Calculated results with some random noise added

According to approximate HSE06 hybrid DFT, the Ga-vacancy pair (Ga(Al)–Vac(O)) in alpha-Al2O3 in R-3c, rhombohedral has a transition level (2+/0) above E_v of 3.09 eV. According to approximate HSE06 hybrid DFT, Ge on Zr's site next to Hf on Zr's site in monoclinic ZrO2 in P21/c has a transition level (0/2-) above E_v of 3.95 eV. At the approximate HSE06 hybrid DFT level, the Zr-vacancy pair (Zr(Hf)–Vac(Hf)) in monoclinic HfO2 in P2_1/c, monoclinic (remark: the host may rearrange around Zr_Hf–v_Hf(0); the host may rearrange around Zr_Hf–v_Hf(-1)) shows an acceptor level (0/-) above E_v of 1.57 eV.